Estimated by a model fitted to DFT

We ran surrogate r2SCAN+rVV10 on a film of AuSn4(001) on AlB2(10-11) and found that its work of separation is 1.1 J/m².
When a film of ThRh3(100) on Pd(110) is calculated with surrogate r2SCAN+rVV10, the work of separation is 4.24 J/m².
When a film of GaSe(0001) [P6_3/mmc] on Sb2Te2Se(0001) is calculated with surrogate r2SCAN+rVV10, the work of separation is 0.22 J/m².
When a film of Cu3Al(001) on In(001) is calculated with surrogate r2SCAN+rVV10, the work of separation is 1.94 J/m².
We ran surrogate r2SCAN+rVV10 on a film of ZnGeP2(110) on Rb2S(110) and found that its work of separation is 0.75 J/m².
When a film of Na(110) on Mo3B2(201) is calculated with surrogate r2SCAN+rVV10, the work of separation is 1.52 J/m².
We ran surrogate r2SCAN+rVV10 on a film of TiAl(001) on K2PtCl4(001) (remark: this method failed a lab check: work of separation) and found that its work of separation is 0.21 J/m².
When a film of Pd(100) on SrTl(110) is calculated with surrogate r2SCAN+rVV10, the work of separation is 3.14 J/m².
We ran surrogate r2SCAN+rVV10 on a film of V3B2(110) on tetragonal HfO2(100) (remark: this method failed a lab check: work of separation) and found that its work of separation is 2.25 J/m².
When a film of tetragonal YSi2(103) on V3B4(001) is calculated with surrogate r2SCAN+rVV10, the work of separation is 3.58 J/m².
When Cmcm ZrSi2(001) on Pm-3m TbMg(100) is calculated with surrogate r2SCAN+rVV10, the work of separation is 2.75 J/m².
We ran surrogate r2SCAN+rVV10 on an AgMg(110)/SiO2(0001) (quartz type) stack (remark: this method failed a lab check: a work of adhesion's change between two substrates) and found that its work of separation is 0.28 J/m².